Estimated by a model fitted to DFT

The first-neighbour pair formed by substitutional La on the B site and the Li_i defect in cubic BN was studied in ML-predicted HSE06, where its complex binding energy, La_B(+1) + Li_i(+1) → La_B–Li_i(+2) equals 0.3 eV. The Cd_Sr substitutional defect as a nearest neighbour of substitutional As on the Sr site in tetragonal SrTiO3 was studied in ML-estimated HSE06, where its Fermi-level-dependent binding energy at the host's own trapped hole's level equals 0.22 eV. Within ML-estimated HSE06, the nearest-neighbour configuration of La at a site normally held by Cu and Te at a site normally held by O in cuprite Cu2O is found to have a binding energy (positive if they attract) (between neutral defects) of 0.36 eV. Within surrogate HSE06, Li on Ga's site next to Sr on Ga's site in beta-Ga2O3 (remark: shallow levels aren't counted) is found to have a transition level above valence band (-2/-3) of 2.48 eV. Within estimated HSE06, the V_Se-C_i complex in 2H-WSe2 [P63/mmc] is found to have a complex binding energy with E_F at the valence band's top of 1.64 eV. The Mg-on-Si substitution paired with interstitial Li at nearest-neighbour distance in orthorhombic Si2N2O was studied in ML-estimated HSE06, where its association energy for Mg_Si(-2) + Li_i(-1) → Mg_Si–Li_i(-3) equals -0.43 eV. Niobium on the gallium site paired with the vanadium interstitial in zincblende AsGa was studied in ML-hybrid DFT (HSE06), where its E_b (> 0 is attractive) for neutral pair from neutral constituents equals 0.66 eV. Within ML-estimated HSE06, N on the O site paired with P substituting for O in quartz (SiO2) [P3221] is found to have a binding energy, neutral complex from neutral partners of 2.39 eV. Within estimated HSE06, Br on N's site next to a vacancy of Si in beta-Si3N4 (remark: shallow levels aren't counted) is found to have a ε(-2/-3) measured down from the conduction band edge of 1.41 eV. La on Al's site next to Lu on Al's site in α-Al2O3 [R-3c] was studied in estimated HSE06, where its stabilization energy of the pair in La_Al(+1) + Lu_Al(+1) → La_Al–Lu_Al(+2) equals 0.31 eV. Au interstitial [-1] in InP (zinc-blende) was studied in surrogate r2SCAN, where its activation energy for migration equals 0.71 eV. Within ML-estimated HSE06, one Lu atom in place of a host Hf atom immediately neighbouring Na substituting for Hf in polar orthorhombic HfO2 is found to have a binding energy for Lu_Hf(-1) + Na_Hf(-3) → Lu_Hf–Na_Hf(-4) of -0.42 eV. Within ML-estimated HSE06, the nearest-neighbour configuration of an interstitial H atom and one H atom in an interstitial position in MgO [Fm-3m] is found to have a binding energy of the +2 complex of -0.08 eV. Within surrogate r2SCAN, interstitial manganese diffusion in SiC [P63mc] (4H, charge +3) is found to have a migration enthalpy of 2.96 eV. W substituting Sc and migrating via a Sc vacancy [0] in bixbyite Sc2O3 was studied in estimated r2SCAN, where its migration barrier equals 3.17 eV. A complex of La at an In site and an extra, interstitial Ga atom in In0.5Ga0.5As, with In and Ga in alternate (001) planes (the real alloy is mostly random) was studied in surrogate HSE06, where its binding energy associated with La_In(0) + Ga_i(+1) → La_In–Ga_i(+1) equals 0.26 eV. Within estimated HSE06, a complex of Si on the W site and Ti in place of one W atom in bulk 2H-WS2 (remark: shallow levels aren't counted) is found to have a transition level above valence band (-2/-3) of 1.37 eV. Within estimated HSE06, B on Y's site next to interstitial Cl in bixbyite Y2O3 is found to have a binding energy with the Fermi level at mid-gap of 1.02 eV. A single As atom replacing Cd next to an interstitial K atom in zinc-blende CdTe was studied in ML-HSE06, where its binding energy (positive if they attract) (between neutral defects) equals 1.05 eV. Within ML-estimated HSE06, the Ba_B-Ca_B pair in zinc-blende BAs is found to have an energy released by the reaction Ba_B(-1) + Ca_B(-1) → Ba_B–Ca_B(-2) of -0.17 eV. A nearest-neighbor pair of a Mg_Zr substitution and substitutional aluminum on the hafnium sublattice in HfZrO4 [Pc] (an ordered alloy) was studied in surrogate HSE06 (remark: shallow levels aren't counted), where its transition level above valence band (-1/-3) equals 1.68 eV. Within ML-predicted HSE06, Ge on Zr's site next to Li on Zr's site in monoclinic ZrO2 [P21/c] is found to have an association energy for Ge_Zr(0) + Li_Zr(0) → Ge_Zr–Li_Zr(0) of 0.75 eV. Si on the Be sublattice adjacent to an extra Co atom between lattice sites in wurtzite BeO was studied in surrogate HSE06, where its charge-neutral pair binding energy equals 1.71 eV. Ca on Al's site next to a vacancy of Al in zinc-blende AlAs was studied in estimated HSE06 (remark: shallow levels aren't counted), where its thermodynamic charge transition level (-3/-4) from the valence band equals 1.91 eV.